# room-temperature ML-estimated Debye temperature θ_D for MnPtSi$_{0.3}$In$_{0.7}$
value = '232 kelvin'